Mn₂₃Ce₆As (No. 10) | ML-DFT-r2SCAN | reflectivity at 450 nm 49.0 %
HfScGe (No. 139) | ML-DFT-r2SCAN | reflectivity at 450 nm 45.1 %
InSn₆As₃Pd₄ (No. 8) | ML-DFT-r2SCAN | reflectivity at 450 nm 59.4 %
Y5Nb2V3Sb5 (P4/m) | ML-DFT-r2SCAN | reflectivity at 450 nm 44.3 %
In₂Al₄S₃ (No. 60) | ML-DFT-r2SCAN | reflectivity at 450 nm 51.0 %
Pt₂Cu₁₂YCa₃ (No. 107) | ML-DFT-r2SCAN | reflectivity at 450 nm 52.5 %
Mg₃NiLa₂ (No. 25) | ML-DFT-r2SCAN | reflectivity at 450 nm 58.6 %
Sn₉Zn₂Ta₄Cs₃ (No. 44) | ML-DFT-r2SCAN | reflectivity at 450 nm 45.6 %